Predictions of a model fitted to DFT for possibly hypothetical materials.

formula & symmetry & functional & result \\
\hline
Cu1 Mg1 O2 & Cmme & ML-r2SCAN+U & density 5.22 g/cm³ \\
ZnGa$_2$O$_4$(100) [Fd$\bar{3}$m]/Sb$_2$Te$_3$(0001) [R$\bar{3}$m] & - & ML-r2SCAN+rVV10 with HSE06 band edges & conduction offset (film less substrate) 0.84 eV \\
Na6Ga2Mo3O6F18 & Pbcn & ML-r²SCAN & r2SCAN gap without the coupling 3.99 eV \\
C$_4$H$_{12}$N$_4$O$_7$Mg & P$\bar{1}$ & ML-r2SCAN+rVV10 & cohesive energy 4.31 eV/atom \\